These calculated values have been blurred a little, so none is exact.

Note on Pb replacing Ge or Si at the interface between Si0.75Ge0.25 and the Si(110) substrate (1.19×10¹⁴ per cm²) (remark: the alloy is an ordered stand-in): interfacial segregation energy relative to bulk Si0.75Ge0.25 with approximate r2SCAN meta-GGA is about -0.03 eV.
Approximate HSE06 hybrid DFT interfacial segregation energy relative to bulk GaAs for S in place of As at the interface of Al0.5Ga0.5As on GaAs(001) (1.56×10¹⁴ per cm²): -0.15 eV.
Question: For Be replacing Ge or Si at the interface between Si0.5Ge0.5 and the Si(001) substrate (1.69×10¹⁴ per cm²) (remark: the alloy is an ordered stand-in), what is the interfacial segregation energy relative to bulk Si0.5Ge0.5 in approximate r2SCAN meta-GGA? Answer: about 0.13 eV.
Question: For InAs on GaSb(001) with H incorporated interstitially at the interface (1.33×10¹⁴ per cm²), what is the interfacial segregation energy relative to bulk GaSb in approximate r2SCAN meta-GGA? Answer: 0.0 eV.
We consider an interfacial In_Ge or In_Si defect in the Ge/Si(001) heterostructure (1.69×10¹⁴ per cm²), for which the approximate HSE06 hybrid DFT E(impurity at interface) − E(impurity in bulk Ge) is 0.08 eV.
We report the approximate r2SCAN meta-GGA E(impurity at interface) − E(impurity in bulk Si) for interstitial Br at the GaP/Si(001) interface (0.84×10¹⁴ per cm²) as 0.31 eV.
Method: approximate r2SCAN meta-GGA; property: interfacial segregation energy relative to bulk GaN; structure: Bi substituting for N at the In0.25Ga0.75N/GaN(0001) heterointerface (2.85×10¹⁴ per cm²); value: -0.7 eV.
For interstitial H at the Si0.75Ge0.25/Si(110) interface (1.19×10¹⁴ per cm²) (remark: the alloy is an ordered stand-in), the E(impurity at interface) − E(impurity in bulk Si) at the approximate HSE06 hybrid DFT level of theory is about 0.0 eV.
Estimated E(impurity at interface) − E(impurity in bulk Ge) for interstitial O at the Ge/Si(001) interface (1.69×10¹⁴ per cm²) (remark: a nearly equal site gives another shift) (approximate HSE06 hybrid DFT): -1.72 eV.
Evaluating the interfacial segregation energy relative to bulk Al0.5Ga0.5As for B in place of Al or Ga at the interface of Al0.5Ga0.5As on GaAs(001) (1.56×10¹⁴ per cm²) with approximate HSE06 hybrid DFT gives about -0.1 eV.
Evaluating the interfacial segregation energy relative to bulk InP for the O-for-As or O-for-P substitution at the heterointerface of In0.5Al0.5As on (001)-oriented InP (1.43×10¹⁴ per cm²) with approximate HSE06 hybrid DFT gives about -0.29 eV.
The table lists the approximate HSE06 hybrid DFT interfacial segregation energy relative to bulk InP for the Bi-for-As or Bi-for-P substitution at the heterointerface of In0.5Al0.5As on (001)-oriented InP (1.43×10¹⁴ per cm²) as -0.08 eV.
